Machine-learning estimates for possibly hypothetical materials.

## Re (0001) bonded to YAlO3 (100)
ML-r2SCAN+rVV10 results
spacing: 1.92 Å

## EuAgPb2S4 [Pmn21]
ML-r2SCAN results
spin polarisation at Fermi level: 95 %